Surrogate-model predictions

body-centered tetragonal In(001) on orthorhombic ZrPtGe(101)
functional: ML-predicted r2SCAN+rVV10
interfacial work of separation: 2.1 J m⁻²

tetragonal K2PdCl4(100) on rhombohedral KDyS2(0001)
functional: ML-predicted r2SCAN+rVV10
interfacial work of separation: 0.8 J m⁻²

rutile IrO2(100) on perovskite GdGaO3(001)
functional: ML-predicted r2SCAN+rVV10
remark: this method failed a lab check: work of separation
interfacial work of separation: 3.5 J m⁻²

hexagonal Ta2AlC(0001) on hexagonal ZnO(10-10)
functional: ML-predicted r2SCAN+rVV10
remark: this method failed a lab check: work of separation
interfacial work of separation: 2.7 J m⁻²

cubic Co2MnSi(110) on orthorhombic CaZrO3(010)
functional: ML-predicted r2SCAN+rVV10
remark: this method failed a lab check: work of separation
interfacial work of separation: 1.4 J m⁻²

α-MoGe2(001) on SiC(111)B (F-43m)
functional: ML-predicted r2SCAN+rVV10
remark: this method failed a lab check: work of separation
interfacial work of separation: 3.2 J m⁻²

Fm-3m Ca(110) on P4132 Nb3Al2C(110)
functional: ML-predicted r2SCAN+rVV10
interfacial work of separation: 2.2 J m⁻²

P63/mmc V2GaC(0001) on Pm-3n Nb3Pt(100)
functional: ML-predicted r2SCAN+rVV10
interfacial work of separation: 5.1 J m⁻²

hexagonal Ru(10-11) on orthorhombic BaBr2(001)
functional: ML-predicted r2SCAN+rVV10
remark: this method failed a lab check: work of separation
interfacial work of separation: 0.9 J m⁻²

hexagonal Zr5Al3C(10-10) on trigonal PtSe2(0001)
functional: ML-predicted r2SCAN+rVV10
interfacial work of separation: 1.5 J m⁻²

Pnma Ni2Si(101) on P63/mmc Ti(10-10)
functional: ML-predicted r2SCAN+rVV10
interfacial work of separation: 4.7 J m⁻²

β-Ta2N(0001) on monoclinic NbAs2(001)
functional: ML-predicted r2SCAN+rVV10
interfacial work of separation: 4.4 J m⁻²

P4/mmm FePd(001) on Fm-3m Li2O(111)
functional: ML-predicted r2SCAN+rVV10
remark: this method failed a lab check: work of separation
interfacial work of separation: 1.3 J m⁻²

cubic LaMg2(100) on rhombohedral GeTe(11-20)
functional: ML-predicted r2SCAN+rVV10
remark: this method failed a lab check: work of separation
interfacial work of separation: 2.2 J m⁻²

α-V3S(101) on tetragonal Mo2B(211)
functional: ML-predicted r2SCAN+rVV10
interfacial work of separation: 4.5 J m⁻²

Pnma MgB4(101) on Fm-3m Na2Te(111)
functional: ML-predicted r2SCAN+rVV10
interfacial work of separation: 0.7 J m⁻²

orthorhombic TiGe2(111) on cubic LaS(100)
functional: ML-predicted r2SCAN+rVV10
interfacial work of separation: 1.4 J m⁻²

tetragonal SrWO4(001) on cubic ZnSe(100)
functional: ML-predicted r2SCAN+rVV10
interfacial work of separation: 0.8 J m⁻²

Rh(001) bonded to VN(001)
functional: ML-predicted r2SCAN+rVV10
remark: this method has passed no lab check, and failed one on pairs that react
interfacial work of separation: 2.9 J m⁻²

Pm-3m CoGa(110) on Fd-3m MgAl2O4(110)
functional: ML-predicted r2SCAN+rVV10
remark: this method failed a lab check: work of separation
interfacial work of separation: 1.1 J m⁻²

rock-salt TbAs(100) on fcc Pb(111)
functional: ML-predicted r2SCAN+rVV10
interfacial work of separation: 0.7 J m⁻²

orthorhombic TaNi3(010) on trigonal BiPO4(10-10)
functional: ML-predicted r2SCAN+rVV10
remark: this method failed a lab check: work of separation
interfacial work of separation: 1.9 J m⁻²

P-6m2 MoC(10-10) on Pbcn AlTaO4(001)
functional: ML-predicted r2SCAN+rVV10
remark: this method failed a lab check: work of separation
interfacial work of separation: 0.9 J m⁻²

tetragonal Ti5Te4(100) on cubic YB6(111)
functional: ML-predicted r2SCAN+rVV10
interfacial work of separation: 0.6 J m⁻²